ML-HSE predicts that amorphous S-Te-As (16 at.% Te and 10 at.% As, balance S) (remark: a learned potential made the glass) has an estimated bandgap without tail states of 2.16 eV.
ML-r²SCAN gives amorphous silicon tantalum aluminum oxide (Si0.53Ta0.34Al0.13O2.105) (remark: a learned potential made the glass) an estimated bandgap energy with band tails included of 3.83 eV.
ML-HSE predicts that amorphous S-Si (29 at.% Si, balance S) (remark: a learned potential made the glass) has an estimated bandgap without tail states of 3.86 eV.
ML-r²SCAN gives amorphous Si-Sr-O (cation ratio Si:Sr = 87:13) (remark: a learned potential made the glass) an estimated bandgap energy with band tails included of 4.43 eV.
ML-r2SCAN+D3 predicts that amorphous Ga24Sb12Si6Se49S9 (remark: a learned potential made the glass) has an estimated bandgap without tail states of 1.89 eV.
ML-r2SCAN+D3 predicts that amorphous S-Ge-As-Ga (29 at.% Ge, 24 at.% As and 11 at.% Ga, balance S) (remark: a learned potential made the glass) has an estimated bandgap without tail states of 1.53 eV.
ML-r2SCAN+D3 gives amorphous Ge-Sb-Ga-Si (28 at.% Sb, 12 at.% Ga and 6 at.% Si, balance Ge) (remark: a learned potential made the glass) an estimated bandgap without tail states of 1.27 eV.
ML-HSE gives amorphous Se-Si-S-As (37 at.% Si, 9 at.% S and 5 at.% As, balance Se) (remark: a learned potential made the glass) an estimated bandgap without tail states of 2.82 eV.
ML-HSE gives amorphous silicon scandium lanthanum oxide (Si0.52Sc0.38La0.1O1.76) (remark: a learned potential made the glass) an estimated bandgap energy with band tails included of 5.65 eV.
ML-HSE predicts that amorphous S-Sb-Ge-Ga-Se (21 at.% Sb, 13 at.% Ge, 7 at.% Ga and 7 at.% Se, balance S) (remark: a learned potential made the glass) has an estimated bandgap without tail states of 2.45 eV.
ML-r2SCAN+D3 predicts that amorphous Si2Te3 (remark: a learned potential made the glass) has an estimated bandgap without tail states of 1.37 eV.
ML-HSE gives amorphous S-Ge-Ga-Sb (30 at.% Ge, 15 at.% Ga and 3 at.% Sb, balance S) (remark: a learned potential made the glass) an estimated bandgap without tail states of 2.22 eV.
ML-HSE gives amorphous Sb47Ta36Al17 oxide (remark: a learned potential made the glass) an estimated bandgap energy with band tails included of 4.20 eV.
ML-r2SCAN+D3 gives amorphous Se-Ge-Ga-Si (14 at.% Ge, 13 at.% Ga and 11 at.% Si, balance Se) (remark: a learned potential made the glass) an estimated bandgap without tail states of 1.88 eV.
ML-HSE gives amorphous Ga-Si-Te-S-Sb (28 at.% Si, 20 at.% Te, 20 at.% S and 3 at.% Sb, balance Ga) (remark: a learned potential made the glass) an estimated bandgap without tail states of 1.94 eV.
ML-r2SCAN+D3 predicts that amorphous As38Si24Se35Te3 (remark: a learned potential made the glass) has an estimated bandgap without tail states of 1.74 eV.
ML-HSE predicts that amorphous Te29.9Mg11.1O35.4N23.6 (remark: a learned potential made the glass) has an estimated bandgap energy with band tails included of 2.68 eV.
ML-r²SCAN predicts that amorphous Si78Sc14Al8 oxide (remark: a learned potential made the glass) has an estimated bandgap energy with band tails included of 4.52 eV.
ML-HSE gives amorphous silicon aluminum magnesium yttrium oxide (Si0.49Al0.22Mg0.21Y0.08O1.64) (remark: a learned potential made the glass) an estimated bandgap energy with band tails included of 5.58 eV.
ML-HSE predicts that amorphous As-Se-Te (41 at.% Se and 11 at.% Te, balance As) (remark: a learned potential made the glass) has an estimated bandgap without tail states of 1.91 eV.
ML-r²SCAN gives amorphous Si19.1Ti18.4O37.5N25 (remark: a learned potential made the glass) an estimated bandgap energy with band tails included of 1.91 eV.
ML-r2SCAN+D3 gives amorphous Si-Se-S-As (28 at.% Se, 26 at.% S and 15 at.% As, balance Si) (remark: a learned potential made the glass) an estimated bandgap without tail states of 2.29 eV.
ML-HSE predicts that amorphous Mg49Si43Ti8 oxynitride with 25% N (remark: a learned potential made the glass) has an estimated bandgap energy with band tails included of 3.74 eV.
ML-HSE predicts that amorphous Ge-Se-Ga (42 at.% Se and 15 at.% Ga, balance Ge) (remark: a learned potential made the glass) has an estimated bandgap without tail states of 1.78 eV.